A fitted model's guesses

Q: What does ML-r2SCAN+rVV10 give for SiC (110) (F$\bar{4}$3m) on an orthorhombic Sr$_{2}$SnS$_{4}$ (100) substrate (remark: this method failed a lab check)?
A: The work of separation is 0.9 J/m².